Estimated by a model fitted to DFT

Within ML-r²SCAN+rVV10, P63/mmc Ta2AlC(0001) on Pm-3m VTc(100) is found to have a work of separation of 5.68 J/m².
Within ML-r²SCAN+rVV10, Y(0001) on Li2SiO3(100) (lithium metasilicate structure) (remark: this method failed a lab check: a work of adhesion's change between two substrates) is found to have a work of separation of 0.73 J/m².